Machine-learning estimates, not calculations

ML-estimated r2SCAN+rVV10 run on P4/mmm CoPt(001) on Pm-3m VIr3(111) finished: work of separation (WoS) = 4.99 J/m2
ML-estimated r2SCAN+rVV10 run on I41/amd ScPO4(110) on P4/ncc Sr3SiO5(110) finished: work of separation (WoS) = 1.22 J/m2
ML-estimated r2SCAN+rVV10 run on Ia-3 Pr2O3(110) on F-43m CdS(110) finished: work of separation (WoS) = 1.19 J/m2
ML-estimated r2SCAN+rVV10 run on P-1 HfZrO4(001) [baddeleyite (001)] on Cmc21 Rb2S3(010) finished: work of separation (WoS) = 1.02 J/m2
ML-estimated r2SCAN+rVV10 run on Immm Ti3B4(001) on P63/mmc Ti2GaN(0001) finished: work of separation (WoS) = 3.56 J/m2
ML-estimated r2SCAN+rVV10 run on I41/amd Mo2N(001) on Fm-3m ThGe(100) finished: work of separation (WoS) = 3.64 J/m2
ML-estimated r2SCAN+rVV10 run on P-3m1 Rb2PtC2(10-10) on Pnma CsPbBr3(010) finished: work of separation (WoS) = 0.52 J/m2
ML-estimated r2SCAN+rVV10 run on Immm V3B4(001) on Pna21 ZnCl2(100) (remark: this method failed a lab check: work of separation) finished: work of separation (WoS) = 1.66 J/m2
ML-estimated r2SCAN+rVV10 run on Pm-3m NbO(100) on Pm-3m Ca3SnO(100) (remark: this method failed a lab check: work of separation) finished: work of separation (WoS) = 1.84 J/m2
ML-estimated r2SCAN+rVV10 run on P42/mnm TaO2(101) on Pm-3m YZn(110) finished: work of separation (WoS) = 2.12 J/m2
ML-estimated r2SCAN+rVV10 run on Fd-3m LaRu2(100) on Pnma SrRuO3(100) finished: work of separation (WoS) = 3.16 J/m2
ML-estimated r2SCAN+rVV10 run on Fm-3m Pt(100) on P-3m1 AgScSe2(10-12) (remark: this method failed a lab check: work of separation) finished: work of separation (WoS) = 2.11 J/m2
ML-estimated r2SCAN+rVV10 run on P63/mmc Co(0001) on I4/mmm Li2CN2(100) (remark: this method failed a lab check: work of separation) finished: work of separation (WoS) = 0.62 J/m2
ML-estimated r2SCAN+rVV10 run on Fm-3m PtIn2(111) on Fm-3m Ag(110) finished: work of separation (WoS) = 1.98 J/m2
ML-estimated r2SCAN+rVV10 run on R32 Ni3S2(01-12) on F-43m ZnSe(110) (remark: this method failed a lab check: work of separation) finished: work of separation (WoS) = 1.21 J/m2
ML-estimated r2SCAN+rVV10 run on C2/m Hf2Te(001) on R-3m Bi(01-15) finished: work of separation (WoS) = 0.99 J/m2
ML-estimated r2SCAN+rVV10 run on P63/mmc Ti(10-11) on Pm-3n Mo3Ga(111) finished: work of separation (WoS) = 5 J/m2
ML-estimated r2SCAN+rVV10 run on P4/mmm FePd(101) on Pm-3m SrHg(110) finished: work of separation (WoS) = 2.23 J/m2
ML-estimated r2SCAN+rVV10 run on Pnma BaBr2(100) on Pnma Sr2Si(100) finished: work of separation (WoS) = 0.49 J/m2
ML-estimated r2SCAN+rVV10 run on Cmc21 Ca3Ti2O7(100) on R-3m Ba2NF(10-14) finished: work of separation (WoS) = 1.39 J/m2
ML-estimated r2SCAN+rVV10 run on Fd-3m ScNi2(111) on Fm-3m NdSe(100) finished: work of separation (WoS) = 2.24 J/m2
ML-estimated r2SCAN+rVV10 run on P63/mmc Ti3AlC2(0001) on R-3m RbLaSe2(0001) (remark: this method failed a lab check: work of separation) finished: work of separation (WoS) = 0.33 J/m2
ML-estimated r2SCAN+rVV10 run on Fm-3m Pt(100) on F-43m BeTe(110) (remark: this method failed a lab check: work of separation) finished: work of separation (WoS) = 2.78 J/m2
ML-estimated r2SCAN+rVV10 run on Pm-3m LaCd(100) on P-6m2 NbN(10-10) finished: work of separation (WoS) = 2.9 J/m2